Machine-learning estimates, not calculations

We ran surrogate r²SCAN+rVV10 on Fm-3m NaH(100) on Fm-3m LiCl(100) and found that its work of separation is 0.26 J/m². When P-421c Pd4Se(110) on P-3m1 Sb2Te(0001) is calculated with surrogate r²SCAN+rVV10, the work of separation is 2.13 J/m².